Formula  Space group  Functional  Valence-band spin-splitting energy [meV]
V2Mo2As4O21  P-1  ML-r2SCAN with spin–orbit coupling  0.00